ML-r²SCAN predicts that NaCrTiO4 in Pmc21 has a bulk modulus of 144 GPa.